Machine-learning estimates, not calculations

ML-HSE06 run on ZrSiO4 in I41/amd, one P atom in place of a host Zr atom and C occupying one O site on neighbouring sites finished: neutral binding energy = 3.69 eV
estimated HSE06 run on baddeleyite (zirconia), vanadium interstitial adjacent to a substitutional F impurity at the O site (remark: shallow levels aren't counted) finished: transition level above valence band (+4/+3) = 2.15 eV
ML-HSE06 run on wurtzite AlN, 1NN complex of one N atom in an interstitial position with a single Fe atom replacing Al (remark: shallow levels aren't counted) finished: 0/-1 level, VBM-referenced = 2.89 eV
surrogate HSE06 run on C-type Y2O3, H interstitial in the first coordination shell of Zn substituting for Y (remark: shallow levels aren't counted) finished: transition level above valence band (+2/+1) = 0.57 eV
estimated HSE06 run on c-In2O3, La on In's site next to Zr on In's site finished: reaction energy gain for La_In(0) + Zr_In(+1) → La_In–Zr_In(+1) = 0.12 eV
ML-HSE06 run on In0.5Ga0.5As, with In and Ga in alternate (001) planes (the real alloy is mostly random), Ba occupying one Ga site paired with the Ca_Ga substitutional defect at nearest-neighbour distance finished: binding energy of the +1 complex = 0.41 eV
ML-HSE06 run on ZB GaAs, complex of Zn at a Ga site and a Cl atom at an interstitial site finished: fixed-charge binding energy for Zn_Ga(-1) + Cl_i(0) → Zn_Ga–Cl_i(-1) = 0.26 eV
estimated HSE06 run on cubic BAs in F-43m, single N atom replacing As next to a single Fe interstitial finished: binding energy (positive if they attract) (Fermi level at the conduction band's bottom) = 1.04 eV
ML-HSE06 run on monoclinic HfO2 in P21/c, I on O's site next to a vacancy of O finished: fixed-charge binding energy (q = -2) = 1.3 eV
surrogate HSE06 run on diamond-cubic Ge, As-on-Ge substitution directly beside one Pd atom in place of a host Ge atom (remark: shallow levels aren't counted) finished: E(+1/0) − E_VBM = 0.19 eV
surrogate HSE06 run on tetragonal SrTiO3, Fe_Sr substitutional defect adjacent to an interstitial Li atom finished: equilibrium binding energy at the conduction band's bottom = 0.31 eV
estimated HSE06 run on C, Pd(i) in the +1 charge state, diamond-cubic finished: hopping barrier for long-range diffusion = 2.57 eV
ML-predicted r2SCAN run on GaSb in F-43m, F_i(+1), zinc-blende finished: energy barrier for diffusion (excluding formation) = 0.87 eV
ML-predicted r2SCAN run on Si2N2O, Fe in interstitial configuration, q = +1, orthorhombic finished: migration barrier = 0.41 eV
ML-r2SCAN run on 3C-SiC, W interstitial [+4] finished: rate-limiting migration barrier = 2.49 eV
ML-HSE06 run on zinc-blende GaP in F-43m, Fe_Ga substitution next to Hf on the Ga site finished: complex binding energy, Fe_Ga(-1) + Hf_Ga(+1) → Fe_Ga–Hf_Ga(0) = 0.48 eV
estimated HSE06 run on wurtzite GaN, N_i defect directly beside a single Nb atom replacing Ga finished: binding energy (positive if they attract) (Nb_Ga(+2) + N_i(+1) → Nb_Ga–N_i(+3)) = -0.95 eV
ML-predicted HSE06 run on InGaZnO4 in P2/m, Sc_int in charge state +3, ordered crystalline finished: diffusion barrier = 1.4 eV
estimated HSE06 run on wurtzite BeO, interstitial Li next to interstitial O finished: fixed-charge binding energy for Li_i(-1) + O_i(-2) → Li_i–O_i(-3) = 1.53 eV
ML-predicted r2SCAN run on rutile TiO2, Ge on interstitial sites with charge +2 finished: diffusion barrier = 1.11 eV
surrogate HSE06 run on rhombohedral LaAlO3, complex of molybdenum replacing an aluminum atom and a phosphorus atom occupying an oxygen site (remark: shallow levels aren't counted) finished: distance of the +4/+2 level below the conduction band = 3.61 eV
estimated HSE06 run on β-Ga2O3 in C2/m, K_Ga-N_O pair (remark: shallow levels aren't counted) finished: transition level above valence band (-2/-3) = 3.6 eV
ML-HSE06 run on alpha-quartz SiO2, defect pair of Cd substituting for Si and an interstitial vanadium atom finished: binding energy (positive if they attract) (Fermi level at the valence band's top) = 1.74 eV
ML-HSE06 run on β-Si3N4, Li on Si's site next to a vacancy of N finished: pair binding energy for a Fermi level at mid-gap = 4.05 eV
ML-estimated HSE06 run on 2H-MoS2, F on S's site next to Ga on Mo's site (remark: shallow levels aren't counted) finished: transition level below conduction band (0/-1) = 1.21 eV
ML-predicted HSE06 run on wurtzite ZnO in P63mc, nearest-neighbour pair of Cu on the Zn sublattice and substitutional Ta on the Zn site (remark: shallow levels aren't counted) finished: E(+3/+2) − E_VBM = 1.36 eV
surrogate HSE06 run on corundum (Al2O3), Li on Al's site next to Sn on Al's site finished: complex binding energy, Li_Al(-1) + Sn_Al(+1) → Li_Al–Sn_Al(0) = 0.8 eV
surrogate HSE06 run on rock-salt MgO, complex of B at a Mg site and substitutional Lu on the Mg sublattice finished: binding energy when E_F lies at mid-gap = 0.04 eV
ML-r2SCAN run on Sc2O3 in Ia-3, diffusing Sn interstitials [0], bixbyite finished: migration barrier = 1.27 eV
ML-estimated HSE06 run on Hf0.5Zr0.5O2 in hafnia's polar orthorhombic form, with Hf and Zr in alternate (001) planes, complex of C on the Zr site and N in place of one O atom finished: stabilization energy of the pair in C_Zr(0) + N_O(+3) → C_Zr–N_O(+3) = 3.04 eV
ML-HSE06 run on zinc-blende SiGe, Ag on Ge's site next to a vacancy of Ge, an ordered alloy finished: binding energy for Ag_Ge(-1) + v_Ge(-1) → Ag_Ge–v_Ge(-2) = 1.33 eV
ML-predicted HSE06 run on rutile SnO2, nearest-neighbor pair of Na substituting for Sn and Ga at an O site finished: binding energy of the pair in charge state +1 = 5.18 eV